Approximate values from a learned model for known or invented materials.

ML-HSE06 gives the point defect Zn(Sc) in N3 Sc1 W1 in P21/m (remark: further charges may be stable) a (0/-1) defect level above the top of the valence band of 0.38 eV.

ML-r²SCAN predicts that Ge3 Mg2 O8 in R-3m has a bulk modulus K of 157 GPa.

ML-r2SCAN with HSE06 band edges predicts that Nb on Mo's site in Sr2MgMoO6 in I4/m (remark: further charges may be stable) has a (0/-1) defect level above the top of the valence band of 0.87 eV.

ML-r²SCAN predicts that the (130) surface of Ti6RhZn5 in Immm has a surface formation energy of 1.96 J m⁻².

ML-r2SCAN+rVV10 gives a neutral Te vacancy in KLiSc2Te4 in R-3m (Te-rich) a formation energy of 3.63 eV.

ML-r2SCAN+rVV10 gives MnIr2Se6 in C2/m a bulk modulus K of 54 GPa.

ML-r2SCAN+rVV10 predicts that amorphous As30Se43Te27 (remark: a learned potential made the glass) has a ΔEf of 0.03 eV atom⁻¹.

ML-r²SCAN gives In6Ni2BiAu3 in P-3m1 (remark: without LO-TO splitting) a top zone-centre optical mode of 184 1/cm.

ML-r2SCAN and HSE06 predicts that Cu2 F14 Zn1 Zr2 in C2/m has an electronic part of the relative permittivity (εel) of 2.25.

ML-r²SCAN predicts that Sc0.51Mg0.41Si0.08O1.335 glass (remark: a learned potential made the glass) has a formation energy E_f of -3.24 eV atom⁻¹.

ML-r2SCAN+rVV10 with HSE06 band edges gives the Ga(010)/ZnO(10−10) (wurtzite structure) interface an electron barrier height of -0.09 eV.

ML-r²SCAN predicts that Ga4 Pd2 Pt3 in P-6 has a rigidity modulus of 47.1 GPa.

ML-r²SCAN gives Ir1 Sc8 Zn2 in C2/m a formation energy of -0.37 eV atom⁻¹.

ML-r²SCAN predicts that K1 O3 Pd1 Pr1(101) in C2/m (remark: 4f levels left out) has an ionization potential (IP) of 3.70 eV.

ML-BEEF-vdW, on RPBE's structures gives Ge6 O8 Zn1(110) in Fm-3m an E_ads(H) from BEEF-vdW of -0.05 eV.

ML-r2SCAN+rVV10 predicts that amorphous Si89Zr11 oxynitride with 10% N (remark: a learned potential made the glass) has a mass density of 2.59 g/cm^3.

ML-r2SCAN+U gives Mo2 O7 Te2 in C2/m an electron effective mass m* of 1.00 m0.

ML-r2SCAN on a learned potential's paths gives vanadium diffusion via vacancies in Cu1 V3 in Pm-3n (path: the easiest) an Em of 0.48 eV.

ML-r2SCAN+rVV10 predicts that Al0.48Mg0.39B0.13OxNy glass (N/(N+O) = 0.09) (remark: a learned potential made the glass) has a mass density of 2.90 g/cm^3.

ML-r2SCAN+rVV10 with HSE06 band edges predicts that SrHCl(001)/Bi2Te3(0001) has a ΔEv (SrHCl relative to Bi2Te3) of -1.54 eV.

ML-r2SCAN+rVV10 gives a NiSi2(111)/cubic GeTe(111) stack (remark: this method failed a lab check) a work of separation W_sep of 0.96 J m⁻².

ML-r²SCAN gives B10 In2 Sb1 Sc7 in P3m1 an unscreened plasma frequency of 3.43 eV.

ML-r2SCAN+rVV10 with HSE06 band edges gives BaMgF4(010)/TiS2(0001) a ΔEv (BaMgF4 relative to TiS2) of -3.71 eV.

ML-r2SCAN+rVV10 with HSE06 band edges gives I41/a SrAu2O4(112) on C2/c SrSiO3(10-1) a ΔEv (SrAu2O4 relative to SrSiO3) of 1.32 eV.

an ML model of a dielectric-dependent hybrid with spin–orbit coupling gives the Ba0.5Pb0.5HfO3/Ca0.5Pb0.5HfO3 interface (substrate: SrSnO3(001)) (remark: this method failed a lab check) a ΔEc (Ca0.5Pb0.5HfO3 relative to Ba0.5Pb0.5HfO3) of 0.82 eV.

ML-r²SCAN gives La1 O8 Rb1 W2 in P4/nnc (absolute temperature 300 K) a lattice thermal conductivity κl in the absence of isotopic disorder of 2.26 W m-1 K-1.

ML-r2SCANh predicts that Ga4 In6 O18 Sr3 in Ccc2 has a static k value of 12.3.

ML-r²SCAN gives Li1 Pb4 Pd1 in I4/mcm (remark: without LO-TO splitting) a top zone-centre optical mode of 245 1/cm.

ML-r2SCAN+rVV10 predicts that a ZrSi2(021)/SnO2(100) stack (remark: this method failed a lab check) has a work of separation W_sep of 2.18 J m⁻².

ML-r²SCAN predicts that La1 O2 Tb1 Te1 in I4mm (temperature: 300) has a mean κ_lat at 300 K with no phonon–isotope scattering (r2SCAN phonon BTE) of 5.7 W m-1 K-1.

ML-r2SCAN+rVV10 predicts that Si0.62Al0.38OxNy glass (N/(N+O) = 0.71) (remark: a learned potential made the glass) has a mass density of 3.01 g/cm^3.

ML-r²SCAN predicts that Ba1 P2 Rh1 Ru1 in I-4m2 has a bulk modulus K of 98 GPa.